Surrogate-model predictions

Crystal & Theory & Work of separation [J/m²] \\
\hline
MAX-phase Ti2GaN(10-11)/rutile RuO2(110) & estimated r2SCAN+rVV10 & 3.68 \\